Machine-learning estimates, not calculations

formula  functional  remark  interface separation energy [J m-2]
FeCo(110) grown on Sr2TiO4(110)  ML-predicted r²SCAN+rVV10  this method failed a lab check: work of separation  1.32